Estimated by a model fitted to DFT

{"compound": "Pm-3m NbO(110)/P6_3/mmc MoTe2(0001) interface", "method": "ML-predicted r2SCAN+rVV10", "remark": "this method failed a lab check: work of separation", "work of separation [J/m2]": 0.63}
{"compound": "P4/mmm FePt(100) on P63/mmc SrAgP(0001)", "method": "ML-predicted r2SCAN+rVV10", "remark": "this method failed a lab check: work of separation", "work of separation [J/m2]": 2.41}
{"compound": "Si-terminated Ti3SiC2(0001)/Ni(111) interface", "method": "ML-predicted r2SCAN+rVV10", "remark": "this method has passed no lab check, and failed one on pairs that react", "work of separation [J/m2]": 4.8}